# Machine-learning estimates for possibly hypothetical materials

[ML-r²SCAN] SiGe2MoSeO9 (C2/c, monoclinic), T/K = 300: isotopically pure κph = 4 W m-1 K-1
[ML-r²SCAN] Ba2NF (Fd-3m, cubic), T/K = 300: isotopically pure κph = 1.4 W m-1 K-1
[ML-r2SCAN+rVV10] C24H8O6 (P21/c, monoclinic), T/K = 300: isotopically pure κph = 2.5 W m-1 K-1
[ML-r²SCAN] ThGeO4 (thorium germanate) (I41/amd, tetragonal): isotopically pure average lattice thermal conductivity at 300 K (r2SCAN, BTE) = 12 W m-1 K-1
[ML-r2SCAN+U] CaTi2WO8 (C2/m), at 300 K: isotopically pure κph = 5 W m-1 K-1
[ML-r²SCAN] Zn7Sn(BO3)6 (R-3, rhombohedral): isotopically pure average lattice thermal conductivity at 300 K (r2SCAN, BTE) = 4 W m-1 K-1
[ML-r2SCAN+U] CoGaAlO4 (P4122), at 300 K: isotopically pure κph = 24 W m-1 K-1
[ML-r2SCAN+rVV10] Zr2SiHg12O12 (Cc, monoclinic), T/K = 300: isotopically pure κph = 0.9 W m-1 K-1